Calculated results with some random noise added

Q: What does approximate HSE06 give for a complex of Y at a site normally held by Hf and one Ta atom in place of a host Hf atom at nearest-neighbour separation in HfZrO4 in Pc (an ordered alloy) (remark: some electrons of Ta_Hf–Y_Hf(-4) may be the host's own; some electrons of Ta_Hf–Y_Hf(-5) may be the host's own; Ta_Hf–Y_Hf(-5) may not be converged)?
A: The ε(-4/-5) above the valence band maximum is 5.55 eV.

Q: What does approximate HSE06 give for a single W atom replacing Hf and C occupying one O site on neighbouring sites in monoclinic HfO2 in P21/c (remark: the host may rearrange around C_O–W_Hf(+7); C_O–W_Hf(+7) may not be converged; C_O–W_Hf(+5) has rearranged away from the named sites; C_O–W_Hf can rearrange into a lower defect)?
A: The +7/+5 thermodynamic level (from VBM) is 1.39 eV.

Task: estimate the approximate HSE06 result for a vacancy of O next to a vacancy of O in crystalline InGaZnO4, with Ga and Zn ordered in rows.
Answer: transition level above valence band (+2/0) 2.32 eV

Q: What does approximate HSE06 give for substitutional C on the Si site adjacent to one C atom in place of a host Si atom in α-quartz SiO2 (remark: C_Si–C_Si(0) may not be converged; the host may rearrange around C_Si–C_Si(-1))?
A: The thermodynamic charge transition level (0/-1) from the valence band is 6.06 eV.

Q: What does approximate HSE06 give for Mg on Ge's site in α-quartz GeO2 in P3121 (remark: the host may rearrange around Mg_Ge(+1); the host may rearrange around Mg_Ge(+2))?
A: The transition level above valence band (+2/+1) is 1.03 eV.

Task: estimate the approximate HSE06 result for the 1NN complex of a single Zn atom replacing Al with Be occupying one Al site in wurtzite AlN.
Answer: 0/-1 level relative to the VBM 1.07 eV

Task: estimate the approximate HSE06 result for Si on C's site next to interstitial C in diamond.
Answer: (0/-2) level measured from the valence band maximum 4.02 eV

Task: estimate the approximate HSE06 result for a nearest-neighbor pair of N substituting for O and a Ge_Ga substitution in β-Ga2O3 (remark: the host may rearrange around Ge_Ga–N_O(+3)).
Answer: thermodynamic charge transition level (+3/+2) from the valence band 0.39 eV

Q: What does approximate HSE06 give for a complex of Hf on the Al sublattice and one Mg atom in place of a host Al atom at nearest-neighbour separation in alpha-Al2O3 in R-3c?
A: The (+1/0) level measured from the valence band maximum is 0.92 eV.

Task: estimate the approximate HSE06 result for P on C's site next to S on C's site in 4H-SiC.
Answer: transition level for +3/+2 relative to the VBM 2.49 eV

Q: What does approximate HSE06 give for Si on the B sublattice with a vacancy left by a missing N atom as its nearest neighbour in bulk hexagonal BN?
A: The -1/-2 level, VBM-referenced is 5.38 eV.

Q: What does approximate HSE06 give for Ga on In's site next to a vacancy of In in bixbyite In2O3 (remark: Ga_In–v_In(+2) can rearrange into a lower defect; the host may rearrange around Ga_In–v_In(+2); the host may rearrange around Ga_In–v_In(+1))?
A: The ε(+2/+1) above the valence band maximum is -0.28 eV.

Q: What does approximate HSE06 give for a nearest-neighbor pair of indium substituting for gallium and substitutional arsenic on the gallium sublattice in zinc-blende GaAs in F-43m?
A: The transition level above valence band (+1/0) is 0.17 eV.

Q: What does approximate HSE06 give for an O interstitial beside Zn replacing a Si atom in diamond cubic Si in Fd-3m?
A: The E(0/-1) − E_VBM is 0.53 eV.

Q: What does approximate HSE06 give for the nearest-neighbour pair of a vacancy left by a missing Zn atom and a single Cl atom replacing Te in ZnTe in F-43m?
A: The E(0/-1) − E_VBM is 0.5 eV.

Q: What does approximate HSE06 give for one S atom in place of a host As atom in the first coordination shell of a vacant Ga site in CuAu-type InGaAs2 (an ordered alloy) (remark: S_As–v_Ga(0) may not be converged)?
A: The ε(0/-1) above the valence band maximum is -0.05 eV.